Estimates, from a fitted model

Each compound, then its ML-estimated shear modulus [GPa]
Sm3DyFe2RuO12: 75
Y0.99Ca0.01CrO3 (yttrium calcium chromium oxide): 110
Ti0.5La0.5O1.97: 68
Nd2Se3O12: 27
AuCTa2: 90
SrDy2Fe2O7 (strontium dysprosium iron oxide): 75
K4Se4Sn: 7.3
Bi0.8Y0.2NbF8: 15
NbIn intermetallic [Pm-3m]: 60
Cu2SiSe4: 16
Hf2CN: 200
Pb0.8Rh0.2 intermetallic: 18
Mo1.5W0.5AlC (molybdenum tungsten aluminum carbide): 110
Os0.02Hf0.98C0.94 (osmium hafnium carbide): 190
SrBaGe (strontium barium germanide): 15
Tb4CrGa12 [Im-3m]: 50